Output of a DFT surrogate for real and hypothetical materials:

Calculations on the (102) surface of MgBeSn2P4 in I-4 (from the bulk band edges) with ML-r2SCAN+rVV10 yield an E_vac − E_VBM of 5.47 eV.